Machine-learning estimates for real and hypothetical materials (not calculations):

* K2HfSi2O7 in P-1, Lu on Hf's site: ML-r2SCAN with HSE06 band edges (remark: further charges may be stable) E(0/1−) - E_VBM 1.6 eV
* Al2Ga2CO4 in Cmc21, Mg on Ga's site: ML-r2SCAN with HSE06 band edges (remark: further charges may be stable) E(0/1−) - E_VBM 2.1 eV
* Cd2GeSiP4 in I-4, Ga on Si's site: ML-r2SCAN with HSE06 band edges (remark: further charges may be stable) E(0/1−) - E_VBM 0.0 eV
* SrWO4 in P4/nbm, Cu-on-Sr substitution: ML-r2SCAN with HSE06 band edges (remark: further charges may be stable) E(0/1−) - E_VBM 3.1 eV
* Ba2VN3 in Cmce, Si-on-N substitution: ML-r2SCAN with HSE06 band edges (remark: further charges may be stable) E(0/1−) - E_VBM 1.5 eV
* Cs3BAsP in Cc, P on Cs's site: ML-hybrid DFT (HSE06) (remark: further charges may be stable) E(0/1−) - E_VBM 1.6 eV
* Rb2MgSn in Cmcm, Sn interstitial: ML-DD-RSH-CAM (remark: further charges may be stable) E(0/1−) - E_VBM 0.7 eV
* SrY2O4 in Cmcm, Cr-on-Y substitution: ML-r2SCAN with HSE06 band edges (remark: further charges may be stable) E(0/1−) - E_VBM 3.8 eV
* LaV3O9 in P2_1/m, Ge-on-vanadium substitution: ML-r2SCAN with HSE06 band edges (remark: further charges may be stable) E(0/1−) - E_VBM 1.6 eV
* NaBi2Se3Cl in P2_1/m, Se-on-Cl antisite defect: ML-r2SCAN+rVV10 with HSE06 band edges (remark: further charges may be stable) E(0/1−) - E_VBM 0.2 eV
* BeSiN2 in Pna2_1, Fe-on-Be substitution: ML-r2SCAN with HSE06 band edges (remark: further charges may be stable) E(0/1−) - E_VBM 4.9 eV
* La3AgSnS7 in P6_3, Sn-on-S antisite defect: ML-hybrid DFT (HSE06) (remark: further charges may be stable) E(0/1−) - E_VBM 2.0 eV